Surrogate-model predictions for possibly hypothetical materials (not calculations).

We ran ML-r2SCAN on Nb2S (niobium sulfide) (C2/m, no. 12) and found that its ωp is 2.7 eV. When the SrxPb1−xZrO3 (x = 0.5)–yttrium indium oxide heterointerface, (001) orientation, at the in-plane lattice constant of LaScO3 is calculated with an ML model of a dielectric-dependent hybrid+SOC (remark: this method failed a lab check), the Ec(YInO3) - Ec(Sr0.5Pb0.5ZrO3) is -0.1 eV. When Bi7C8CaTi16 (P-6m2, no. 187) is calculated with ML-r2SCAN, the G is 50 GPa. We ran ML-HSE06 on a-Y20Ge17.3Ti1.2O50.4N11.1 (remark: a learned potential made the glass) and found that its predicted electronic gap counting tail states is 4.0 eV. We ran ML-PBEsol on Ti4Be5In3 (P2/m) and found that its room-temperature resistivity is 50 uOhm cm. When CsK2CaBr5 (cesium potassium calcium bromide) (Immm, no. 71) is calculated with ML-r2SCAN+rVV10, the G is 8 GPa. When a-Mg23.4Si19.9O43.7N13 is calculated with ML-r2SCAN (remark: a learned potential made the glass), the formation energy per atom is -2.5 eV per atom. When GeZnP4 (C2) is calculated with ML-HSEsol, the static dielectric constant is 12.